{"compound": "Ca4S5Zn", "space_group": "Immm", "system": "(001)-oriented surface", "method": "ML-DFT-r2SCAN", "ionisation energy [eV]": 5.3}
{"compound": "Mg(0001) coating on MgTiO3(0001) (ilmenite type)", "method": "ML-r2SCAN+rVV10", "remark": "this method failed a lab check", "work of interfacial separation per unit area [J/m^2]": 1.1}
{"compound": "tetragonal GeO2(100)/BaCu2S2(100)", "method": "ML-r2SCAN+rVV10", "remark": "this method failed a lab check", "interface separation energy [J/m^2]": 0.8}
{"compound": "amorphous Ge6In9Se85", "method": "ML-DFT-r2SCAN", "remark": "a learned potential made the glass", "low-frequency dielectric constant": 11}
{"compound": "CsOs2F11", "space_group": "Ima2", "method": "ML-DFT-r2SCAN", "predicted band-gap energy [eV]": 1.9}
{"compound": "amorphous Hf52Nb22Ti18La8 oxide", "method": "ML-r2SCAN+rVV10", "remark": "a learned potential made the glass", "per-atom formation energy [eV per atom]": -3.5}
{"compound": "HLaS2", "space_group": "P21/m", "system": "La interstitial", "method": "ML-DD-RSH-CAM", "remark": "further charges may be stable", "(0/+) defect level above the top of the valence band [eV]": 3.6}
{"compound": "Ba2SnO4(001)/Sr3SiO5(100)", "method": "ML-r2SCAN+rVV10", "remark": "this method failed a lab check", "interface separation energy [J/m^2]": 0.8}
{"compound": "amorphous Ir62Si27Te11 oxide", "method": "ML-r2SCAN+rVV10", "remark": "a learned potential made the glass", "density (d) [g/cm³]": 6.2}
{"compound": "interface of PbHfO3 with KTaO3, pseudomorphic on BaSnO3(001)", "method": "an ML model of a dielectric-dependent hybrid with spin–orbit coupling", "remark": "this method failed a lab check", "E_v(PbHfO3) - E_v(KTaO3) [eV]": 0.6}
{"compound": "ScIn3 on ZnO(10-10)", "method": "ML-r2SCAN with HSE06 band edges", "remark": "this method failed a lab check", "barrier height Φ_Bn [eV]": -0.3}
{"compound": "GaO6ScY2", "space_group": "Pna21", "method": "ML-DFT-HSE06", "predicted band-gap energy [eV]": 5.9}
{"compound": "Ag8TiS6", "space_group": "Pmn21", "method": "ML-DFT-r2SCAN", "m_e* [m₀]": 0.3}
{"compound": "Mg3Si2", "space_group": "C2/c", "method": "ML-DFT-r2SCAN", "shear elastic modulus [GPa]": 29}
{"compound": "Ta3Ag/a-ZrO2 interface, with 2 O/nm² at the interface", "method": "ML-DFT-r2SCAN", "remark": "a learned potential made the glass; this method failed a lab check", "WF_eff [eV]": 3.9}
{"compound": "melt-quenched amorphous Si0.52B0.34Y0.14O1.76", "method": "ML-DFT-r2SCAN", "remark": "a learned potential made the glass", "low-frequency dielectric constant": 5.4}